Q: What does ML-r2SCAN+rVV10 with HSE06 band edges give for monolayer TiS3/NbSe2 (remark: this method failed a lab check)?
A: The electron barrier is 0.8 eV.

Q: What does ML-r2SCAN+rVV10 with HSE06 band edges give for monolayer ZrNCl on Cr(110) (remark: this method failed a lab check)?
A: The electron barrier is -0.1 eV.

Task: estimate the ML-r2SCAN+rVV10 with HSE06 band edges result for monolayer ZrNCl/RuAl(110) (remark: this method failed a lab check).
Answer: electron barrier 0.2 eV

Task: estimate the ML-r2SCAN+rVV10 with HSE06 band edges result for monolayer BiOCl/Cd(0001) (remark: this method failed a lab check).
Answer: electron barrier -0.4 eV

Q: What does ML-r2SCAN+rVV10 with HSE06 band edges give for monolayer h-BN/Mo(111) (remark: this method failed a lab check)?
A: The electron barrier is 1.9 eV.

Task: estimate the ML-r2SCAN+rVV10 with HSE06 band edges result for monolayer Bi2Te3 on ZrTe2 (remark: this method failed a lab check).
Answer: electron barrier -0.1 eV

Q: What does ML-r2SCAN+rVV10 with HSE06 band edges give for monolayer GaSe/Hf(10-10) (remark: this method failed a lab check)?
A: The electron barrier is 1.8 eV.

Q: What does ML-r2SCAN+rVV10 with HSE06 band edges give for monolayer GeS/RuO2(110) (remark: this method failed a lab check)?
A: The electron barrier is 1.5 eV.

Q: What does ML-r2SCAN+rVV10 with HSE06 band edges give for monolayer PdS2/IrTe2 (remark: this method failed a lab check)?
A: The electron barrier is 0.9 eV.

Task: estimate the ML-r2SCAN+rVV10 with HSE06 band edges result for monolayer GaTe/ZrSiS (remark: this method failed a lab check).
Answer: electron barrier 1.2 eV

Task: estimate the ML-r2SCAN+rVV10 with HSE06 band edges result for monolayer PbI2/Pb(110) (remark: this method failed a lab check).
Answer: electron barrier -0.3 eV

Q: What does ML-r2SCAN+rVV10 with HSE06 band edges give for monolayer InSe/HfN(100) (remark: this method failed a lab check)?
A: The electron barrier is 0.4 eV.